amorphous aluminum-phosphorus-tellurium (17 at.% Al, 10 at.% P and 73 at.% Te) | ML-r²SCAN+rVV10 (remark: a learned potential made the glass) | Young modulus: 21.9 GPa
amorphous Si<sub>19</sub>W<sub>10.7</sub>O<sub>70.2</sub> | ML-r²SCAN+rVV10 (remark: a learned potential made the glass) | Young modulus: 46.9 GPa
amorphous silicon-arsenic-antimony-selenium (9 at.% Si, 43 at.% As, 16 at.% Sb and 32 at.% Se) | ML-r²SCAN+rVV10 (remark: a learned potential made the glass) | Young modulus: 21.5 GPa
amorphous Zr<sub>15.7</sub>Ge<sub>12.9</sub>Pb<sub>4.3</sub>Ba<sub>2.9</sub>O<sub>64.3</sub> | ML-r²SCAN+rVV10 (remark: a learned potential made the glass) | Young modulus: 78 GPa
amorphous SiC<sub>1.176</sub>N<sub>0.765</sub> (mass density 2.971 g cm⁻³) | ML-r²SCAN+rVV10 (remark: a learned potential made the glass) | Young modulus: 289 GPa
amorphous Ga<sub>31.3</sub>Zr<sub>6.3</sub>B<sub>2</sub>O<sub>56.2</sub>N<sub>4.2</sub> | ML-r²SCAN+rVV10 (remark: a learned potential made the glass) | Young modulus: 117 GPa
amorphous Hf<sub>22.1</sub>Al<sub>10.2</sub>Zr<sub>2.8</sub>O<sub>65</sub> | ML-r²SCAN+rVV10 (remark: a learned potential made the glass) | Young modulus: 153 GPa
amorphous Y<sub>24.8</sub>Al<sub>12</sub>La<sub>3.2</sub>O<sub>60</sub> | ML-r²SCAN+rVV10 (remark: a learned potential made the glass) | Young modulus: 112 GPa
amorphous Si<sub>22.9</sub>Ge<sub>6.2</sub>Ga<sub>5.1</sub>O<sub>65.8</sub> | ML-r²SCAN+rVV10 (remark: a learned potential made the glass) | Young modulus: 60 GPa
amorphous Si69Cr11Co11B9 oxide | ML-r²SCAN+rVV10 (remark: a learned potential made the glass) | Young modulus: 59 GPa
amorphous Hf51Al43Lu6 oxide | ML-r²SCAN+rVV10 (remark: a learned potential made the glass) | Young modulus: 152 GPa
amorphous Hf<sub>27.1</sub>Al<sub>12.2</sub>O<sub>37.7</sub>N<sub>23.1</sub> | ML-r²SCAN+rVV10 (remark: a learned potential made the glass) | Young modulus: 166 GPa
amorphous magnesium-cobalt-boron (61 at.% Mg, 23 at.% Co and 16 at.% B) | ML-r2SCAN (remark: a learned potential made the glass; the modulus is about 15% above a fully relaxed glass's) | Young modulus: 62 GPa
amorphous Al42Ga27Ge17Si14 oxynitride with 38% N | ML-r²SCAN+rVV10 (remark: a learned potential made the glass) | Young modulus: 150 GPa
amorphous Hf<sub>20.3</sub>Nb<sub>12</sub>B<sub>2.1</sub>O<sub>49.2</sub>N<sub>16.4</sub> | ML-r²SCAN+rVV10 (remark: a learned potential made the glass) | Young modulus: 140 GPa
amorphous Ti<sub>20.1</sub>Nb<sub>7.6</sub>In<sub>5.3</sub>O<sub>67.1</sub> | ML-r²SCAN+rVV10 (remark: a learned potential made the glass) | Young modulus: 108 GPa
amorphous Zr<sub>18.3</sub>Hf<sub>12.8</sub>Ba<sub>3.4</sub>O<sub>65.5</sub> | ML-r²SCAN+rVV10 (remark: a learned potential made the glass) | Young modulus: 123 GPa
amorphous Hf<sub>13.1</sub>Si<sub>10.8</sub>Zr<sub>7.7</sub>Y<sub>2</sub>O<sub>66.3</sub> | ML-r²SCAN+rVV10 (remark: a learned potential made the glass) | Young modulus: 111 GPa
amorphous Si91La5P4 oxide | ML-r²SCAN+rVV10 (remark: a learned potential made the glass) | Young modulus: 65 GPa
amorphous Zr51Ti24Fe14Ni11 | ML-r2SCAN (remark: a learned potential made the glass; the modulus is about 15% above a fully relaxed glass's) | Young modulus: 72 GPa
amorphous Ga43Sb7As5Te45 | ML-r²SCAN+rVV10 (remark: a learned potential made the glass) | Young modulus: 37.4 GPa
amorphous Fe74P14W12 | ML-r2SCAN (remark: a learned potential made the glass; the modulus is about 15% above a fully relaxed glass's) | Young modulus: 156 GPa
amorphous Si67P23B10 oxide | ML-r²SCAN+rVV10 (remark: a learned potential made the glass) | Young modulus: 57 GPa
amorphous germanium-antimony-tellurium-selenium (22 at.% Ge, 19 at.% Sb, 42 at.% Te and 17 at.% Se) | ML-r²SCAN+rVV10 (remark: a learned potential made the glass) | Young modulus: 21.4 GPa
amorphous gallium-selenium-sulfur (15 at.% Ga, 68 at.% Se and 17 at.% S) | ML-r²SCAN+rVV10 (remark: a learned potential made the glass) | Young modulus: 16.3 GPa
amorphous Sn<sub>20.3</sub>Zr<sub>10.2</sub>Ga<sub>3.4</sub>O<sub>66.1</sub> | ML-r²SCAN+rVV10 (remark: a learned potential made the glass) | Young modulus: 130 GPa
amorphous titanium-silicon-hydrogen (54 at.% Ti, 36 at.% Si and 10 at.% H, mass density 2.346 g cm⁻³) | ML-r²SCAN+rVV10 (remark: a learned potential made the glass) | Young modulus: 153 GPa
amorphous Zn49Te27Ga24 oxide | ML-r²SCAN+rVV10 (remark: a learned potential made the glass) | Young modulus: 70 GPa
amorphous Sn<sub>27.3</sub>In<sub>7.3</sub>O<sub>65.5</sub> | ML-r²SCAN+rVV10 (remark: a learned potential made the glass) | Young modulus: 125 GPa
amorphous Hf49Mg29Se22 | ML-r²SCAN+rVV10 (remark: a learned potential made the glass) | Young modulus: 77 GPa
amorphous gallium-arsenic-selenium-sulfur (14 at.% Ga, 36 at.% As, 27 at.% Se and 23 at.% S) | ML-r²SCAN+rVV10 (remark: a learned potential made the glass) | Young modulus: 23.4 GPa
amorphous Mo60Ta36Zr4 | ML-r2SCAN (remark: a learned potential made the glass; the modulus is about 15% above a fully relaxed glass's) | Young modulus: 148 GPa